Neural-network predictions for known or invented materials (not calculations)

| formula | symmetry | case | functional | remark | result |
|---|---|---|---|---|---|
| amorphous silver-arsenic-selenium (6 at.% Ag, 36 at.% As and 58 at.% Se) | - | - | ML-r²SCAN with HSE06's shift | a learned potential made the glass; this method failed a lab check | predicted Tauc gap 1.32 eV |
| monoclinic In₂Rh₄O₉ | C2/m | - | ML-GW (G0W0 from r²SCAN) | - | predicted band gap 1.71 eV |
| tetragonal Ga₂AsP | P4̄m2 | point defect Fe_Ga | ML-r²SCAN with HSE06 band edges | further charges may be stable | transition level above valence band (0/-1) 0.74 eV |
| rhombohedral Mg₃DyRhO₆ | R3̄c | - | ML-DFT (r2SCAN) | without LO-TO splitting | top optical phonon 669 cm⁻¹ |
| monoclinic Ge₂Te | Cm | - | ML-r²SCAN+rVV10 | - | bulk modulus 34.7 GPa |
| SnSe₂ monolayer on a Pd (110) electrode | - | - | ML-r²SCAN+rVV10 | - | unrelaxed work of separation 2.33 J/m² |
| tetragonal KNa₂PS₄ | P4̄2₁c | (101) facet | ML-r²SCAN+rVV10 | - | ionization potential 4.36 eV |
| InAlP (In content 50%)–AlAsP (P content 75%) heterointerface on a (001) GaAs substrate | - | - | ML-HSE06 + spin-orbit coupling | this method failed a lab check | electron barrier from the first layer into the second -0.34 eV |
| amorphous copper-silicon-nitrogen (43 at.% Cu, 8 at.% Si and 49 at.% N) | - | - | ML-DFT (r2SCAN) | a learned potential made the glass; the modulus is about 15% above a fully relaxed glass's | Young's modulus 78 GPa |
| orthorhombic BiGaTiS₅ | Pnma | - | ML-r²SCAN+rVV10 | - | predicted band gap 0.77 eV |
| amorphous Ni41Ta40Al19 oxide | - | - | ML-r²SCAN with HSE06's shift | a learned potential made the glass; this method failed a lab check | predicted Tauc gap 4.65 eV |
| SnS₂ monolayer on a Ta (110) electrode | - | - | ML-r²SCAN+rVV10 | - | unrelaxed work of separation 8.39 J/m² |
| orthorhombic SrSn₄Te₅ | Cmmm | - | ML-r²SCAN+rVV10 | - | energy of formation -0.59 eV per atom |
| tetragonal Mg₄GeSi | P4/mmm | - | ML-DFT (r2SCAN) | - | predicted band gap 0.34 eV |
| α-In₂Se₃ monolayer (tetrahedral In down) on an Al (110) electrode | - | - | ML-r²SCAN+rVV10 | - | unrelaxed work of separation 0.71 J/m² |
| tetragonal ZrMn₄O₈ | I4₁/amd | 300 K | ML-r²SCAN+U | - | isotopically pure lattice thermal conductivity 7.7 W/(m K) |
| cubic Ta | Pm3̄n | Ag as a dilute alloying solute | ML-DFT (r2SCAN) | - | heat of solution from its element 0.69 eV |
| orthorhombic AgGaSe₂ | - | point defect Si_Ga | ML-hybrid DFT (HSE06) | further charges may be stable | transition level above valence band (+1/0) 1.56 eV |
| In₀.₁₈₇₅Al₀.₂₅Ga₀.₅₆₂₅As–InAsSb (Sb content 6.25%) heterointerface on a (001) GaSb substrate | - | - | ML-HSE06 + spin-orbit coupling | this method failed a lab check | hole barrier from the first layer into the second 0.08 eV |
| orthorhombic Ba₃MgGeAs₄ | Pnna | - | ML-DFT (r2SCAN) | - | electronic permittivity 8.7 |
| Ir (111)/zinc blende-structured SiC (110) stack | - | - | ML-r²SCAN+rVV10 with HSE06 band edges | - | electron barrier 0.90 eV |
| TiN(001) on NiGe(011) (MnP structure) | - | - | ML-r²SCAN+rVV10 | this method failed a lab check | work of separation 1.39 J/m² |
| amorphous P-Zr-Ba-O (cation ratio P:Zr:Ba = 65:28:7) | - | - | ML-r²SCAN+rVV10 | a learned potential made the glass | Young's modulus 59 GPa |
| Hf₅Sn₃ on an InP (110) substrate | - | - | ML-r²SCAN with HSE06 band edges | this method failed a lab check | electron barrier 0.30 eV |